Surrogate-model predictions (not first-principles results)

crystal	symmetry	method	electrical resistivity times electron MFP [×10⁻¹⁶ Ω m²]
La2ZnGa2	C2/m	ML-r²SCAN	37
monoclinic Ca8ZnSn2	C2/m	ML-r²SCAN	49
orthorhombic VCr2Ir5	Immm	ML-r²SCAN	9
orthorhombic Dy2Mg4NiSe	Amm2	ML-r²SCAN	23
trigonal Sr7Ca2	P-31m	ML-r²SCAN	34
Sr2Mg3Sc9Au8	P-4m2	ML-r²SCAN	26
Sr2Os4InAs3	P-4m2	ML-r²SCAN	20
monoclinic Zr4Ir3Sb	Pm	ML-r²SCAN	23